Estimated by a model fitted to DFT

crystal, method, remark, work of separation [J m-2]
YGe3(010)/Sr2Ru3O10(10-1) interface, ML-estimated r2SCAN+rVV10, -, 4.47
rhombohedral Al2O3(0001)/ZnO(10-10) interface, ML-estimated r2SCAN+rVV10, -, 1.71
interface between Cd(0001) and TiC(001), ML-estimated r2SCAN+rVV10, "this method has passed no lab check, and failed one on pairs that react", 1.27
Cr2O3(01-12)/InF3(10-14) interface, ML-estimated r2SCAN+rVV10, -, 1.63